Predictions of a model fitted to DFT for materials that may not exist:

With ML-DFT (r2SCAN), we obtain for Cu on CdZnTe2(001) an interface energy of 1.05 J/m².
Calculations on AlAu₂Cu (Pbcm) with ML-DFT (r2SCAN) yield a plasma frequency of 6.87 eV.
Calculations on a-ZrO₂ covered by TaY, interfacial oxygen 4.5 nm⁻² with ML-DFT (r2SCAN) (remark: a learned potential made the glass) yield a unrelaxed work of separation of 4.16 J/m².
With ML-DFT (r2SCAN), we obtain for B₄DyW (Pbam) a mean lattice thermal conductivity with one isotope of each element at 300 K by the Boltzmann equation in r2SCAN of 40 W/(m K).
Calculations on amorphous In14Se51Ba35 with ML-r2SCAN+rVV10 (remark: a learned potential made the glass) yield a density of 5.22 g/cm³.
Calculations on ordered Mg₀.₂₅Zn₀.₇₅Te (Pm) with ML-r2SCAN+rVV10 yield a formation energy of -0.63 eV per atom.
With ML-hybrid DFT (HSE06), we obtain for the Br_O defect in Mg₅O₆Zn (C2/m) (remark: further charges may be stable) a transition level above valence band (+1/0) of 5.44 eV.
With ML-DFT (r2SCAN), we obtain for a stack with a mixed oxide of scandium (75%) and phosphorus (25%) between amorphous SiO₂ and amorphous HfO₂ (remark: a learned potential made the glass; this method failed a lab check; the HfO2 is largely crystalline) a threshold shift of -0.200 V.
Calculations on O vacancy (V_O) diffusion in Al₂MgO₄ (Fd-3m) (ion charge: -2, path: the easiest) with ML-r2SCAN on a learned potential's paths yield a migration barrier of 1.06 eV.
With ML-r2SCAN and PBEsol+U, we obtain for AgCrHfS4 (Cm) an electronic permittivity of 10.3.
With ML-hybrid DFT (HSE06), we obtain for CuGd₂LiSe₄ (Cmcm) a predicted band gap of 1.71 eV.
Calculations on SrCaIn4As4 (P-3m1) with ML-r2SCAN+rVV10 yield a formation energy of -0.78 eV per atom.